Estimates for ideal, clean interfaces

ML-r²SCAN+rVV10 gives a film of TaO2 (100) [P42/mnm] on Cr3Si (111) [Pm-3n] a work of separation per unit area of 2.67 J m⁻².

ML-r²SCAN+rVV10 predicts that a film of CuSe2 (001) [Pnnm] on Ti3B4 (001) [Immm] has a work of separation per unit area of 3.32 J m⁻².

ML-r²SCAN+rVV10 gives I4/mmm Mn3Ga(001) on I-42m Cu2ZnGeS4(110) (remark: this method failed a lab check: work of separation) a work of separation per unit area of 2.07 J m⁻².

ML-r²SCAN+rVV10 predicts that Ibam Ti6Ge5(011) on F-43m BeTe(110) (remark: this method failed a lab check: work of separation) has a work of separation per unit area of 1.3 J m⁻².

ML-r²SCAN+rVV10 predicts that a film of HfGe2 (010) [Cmcm] on Ir2Si (001) [Pnma] has a work of separation per unit area of 3.57 J m⁻².

ML-r²SCAN+rVV10 gives a film of BN (110) [F-43m] on HfO2 (001) [P42/nmc] a work of separation per unit area of 1.47 J m⁻².

ML-r²SCAN+rVV10 predicts that P4/mcc TaTe4(100) on Pm-3m TiRu(100) has a work of separation per unit area of 2.87 J m⁻².

ML-r²SCAN+rVV10 gives a film of TmAu (110) [Pm-3m] on BiTi8O7 (010) [Cmmm] a work of separation per unit area of 2 J m⁻².

ML-r²SCAN+rVV10 predicts that Fm-3m RaF2(111) on Fd-3m Si(111) has a work of separation per unit area of 1.45 J m⁻².

ML-r²SCAN+rVV10 predicts that Pm-3m LaPd3(100) on Fm-3m HfC(100) has a work of separation per unit area of 2.82 J m⁻².

ML-r²SCAN+rVV10 predicts that Pm-3m YPd3(100) on Fm-3m NaCl(100) (remark: this method failed a lab check: work of separation) has a work of separation per unit area of 1 J m⁻².

ML-r²SCAN+rVV10 gives a film of FePd (101) [P4/mmm] on CaGe2O5 (100) [P-1] (remark: this method failed a lab check: work of separation) a work of separation per unit area of 1.01 J m⁻².

ML-r²SCAN+rVV10 predicts that a film of Nb3Te (100) [Pm-3n] on TiAl3 (001) [I4/mmm] has a work of separation per unit area of 3.38 J m⁻².

ML-r²SCAN+rVV10 predicts that Sc(0001) on Ca-ended CaZrO3(010) (orthorhombic perovskite structure) (remark: this method failed a lab check: a work of adhesion's change between two substrates) has an interface separation energy of 1.62 J m⁻².

ML-r²SCAN+rVV10 gives a film of SrP (10-10) [P-62m] on CaUO4 (01-12) [R-3m] a work of separation per unit area of 1.56 J m⁻².

ML-r²SCAN+rVV10 predicts that Pm-3m NdCd(100) on P4/nmm SnO(001) (remark: this method failed a lab check: work of separation) has a work of separation per unit area of 1.66 J m⁻².

ML-r²SCAN+rVV10 gives a film of Cu2SnS3 (010) [Cc] on InGaSb2 (100) [P-4m2] [zincblende (110)] a work of separation per unit area of 0.76 J m⁻².

ML-r²SCAN+rVV10 predicts that a film of TaN (10-11) [P-62m] on ZnSnF6 (01-12) [R-3] (remark: this method failed a lab check: work of separation) has a work of separation per unit area of 1.45 J m⁻².

ML-r²SCAN+rVV10 gives Pnma Ni2Ge(001) on P-6m2 ZrTe(10-10) a work of separation per unit area of 1.58 J m⁻².

ML-r²SCAN+rVV10 predicts that a film of SrTl (111) [Pm-3m] on NbB2 (0001) [P6/mmm] has a work of separation per unit area of 2.51 J m⁻².

ML-r²SCAN+rVV10 predicts that Pm-3m ZrIr3(100) on C2/m CoGe(001) has a work of separation per unit area of 4.9 J m⁻².

ML-r²SCAN+rVV10 predicts that Pm-3m MgAg(100) on Fm-3m NbN(100) has a work of separation per unit area of 1.29 J m⁻².

ML-r²SCAN+rVV10 gives a film of Bi2Te2Se (0001) [R-3m] on ZnTe (111)B [F-43m] a work of separation per unit area of 0.28 J m⁻².

ML-r²SCAN+rVV10 gives a film of MgGeAs2 (001) [I-42d] on UO3 (100) [Pm-3m] a work of separation per unit area of 1.51 J m⁻².

ML-r²SCAN+rVV10 predicts that a film of AgAlSe2 (101) [I-42d] on GeTe (110) [Fm-3m] has a work of separation per unit area of 0.43 J m⁻².

ML-r²SCAN+rVV10 gives a film of ErAs (100) [Fm-3m] on BaO (100) [Fm-3m] (remark: this method failed a lab check: work of separation) a work of separation per unit area of 1.06 J m⁻².

ML-r²SCAN+rVV10 predicts that a film of Cr2AlC (0001) [P63/mmc] on Nb5Si3 (101) [I4/mcm] has a work of separation per unit area of 4.93 J m⁻².

ML-r²SCAN+rVV10 predicts that the SrMoO4 (001)/CuZn (110) interface (remark: this method failed a lab check: a work of adhesion's change between two substrates) has an interface separation energy of 0.47 J m⁻².

ML-r²SCAN+rVV10 gives a film of BaNb4O6 (001) [P4/mmm] on HoTl (100) [Pm-3m] a work of separation per unit area of 2.72 J m⁻².

ML-r²SCAN+rVV10 predicts that a film of ScPt3 (100) [Pm-3m] on MgIn2S4 (100) [Fd-3m] (remark: this method failed a lab check: work of separation) has a work of separation per unit area of 1.9 J m⁻².

ML-r²SCAN+rVV10 predicts that a film of La (110) [Fm-3m] on NbP (101) [I41md] has a work of separation per unit area of 3.2 J m⁻².

ML-r²SCAN+rVV10 predicts that a film of CuAu (001) [P4/mmm] on TaVO5 (100) [Pnma] (remark: this method failed a lab check: work of separation) has a work of separation per unit area of 0.85 J m⁻².